F6InSiTl (space group Amm2, #38); ML-r²SCAN+U; electron mass (along c): 0.80 m_e
lanthanum scandium oxide (space group Pnma, #62); ML-r2SCAN; electron mass (along c): 1.65 m_e
AgCsSe3Th (space group P-4b2, #117); ML-r²SCAN+rVV10; electron mass (along c): 1.64 m_e
Ag8Ca7MgS8Sc8Se16 (space group P-421m, #113); ML-r2SCAN; electron mass (along c): 1.41 m_e
Ba6F9N4NbTa (space group Amm2, #38); ML-r2SCAN; electron mass (along c): 1.86 m_e
Gd3TcO7 (space group Amm2); ML-r2SCAN; electron mass (along c): 5.2 m_e
MgS2Sr (space group Pmmn, #59); ML-r²SCAN+rVV10; electron mass (along c): 0.76 m_e
W2Fe2GaSb (space group I-42d); ML-r²SCAN+rVV10; electron mass (along c): 0.59 m_e
BaMoF6 (space group P-1); ML-r2SCAN; electron mass (along c): 12.4 m_e
AgBrCdS (space group R-3m, #166); ML-r²SCAN+rVV10; electron mass (along c): 0.30 m_e
Hf7MnNa3O20Zr (space group P21, #4); ML-r2SCAN; electron mass (along c): 10.5 m_e
CsRbSn2Bi2 (space group P3m1); ML-r²SCAN+rVV10; electron mass (along c): 0.38 m_e
C6H18Cl2O10Te2V2 (space group P21/c); ML-r²SCAN+U+rVV10; electron mass (along c): 11.2 m_e
BeI4Li2 (space group Pnma, #62); ML-r2SCAN; electron mass (along c): 1.13 m_e
Al2CdN4Sn (space group Pmn21, #31); ML-r²SCAN+rVV10; electron mass (along c): 0.229 m_e
Rb3MgCu2F9 (space group P-3m1); ML-r2SCAN; electron mass (along c): 7.6 m_e